compound; space group; theory; mean linear thermal expansion at 300 K by r2SCAN [10⁻⁶/K]
Mg2ZnS3; Cmc21; ML-r2SCAN+rVV10, quasi-harmonic to first order; 5.4